Surrogate-model predictions for known or invented materials (not simulated directly).

We ran ML-DFT-r2SCAN on a (001) slab of FePd4Cu4 (#71) and found that its E_surf is 1.66 J/m2. We ran ML-DFT-r2SCAN on a (0001) slab of CoPdAu2 (#191) and found that its H adsorption energy (r2SCAN) is 0.02 eV. We ran ML-DFT-HSE06 on a (100) slab of LiCa2NiN2 (#136) (from the bulk band edges) and found that its VBM depth below vacuum is 2.80 eV. We ran ML-DFT-r2SCAN on K4Rb6Ti6O17 (#14) and found that its G-modulus is 18.7 GPa. We ran ML-DFT-r2SCAN on W3V on an amorphous SiO2 substrate (remark: a learned potential made the glass) and found that its unrelaxed work of separation is 2.04 J/m2. We ran ML-DFT-r2SCAN on BiAlO3 (P63/mmc) and found that its electronic contribution to the dielectric constant from r2SCAN is 5.31. When a (100) slab of Mg2ThO4 (#12) is calculated with ML-DFT-r2SCAN, the VBM depth below vacuum is 5.99 eV. When the (103) surface of CeLaCu4 (Immm) is calculated with ML-DFT-r2SCAN, the E_surf is 1.05 J/m2.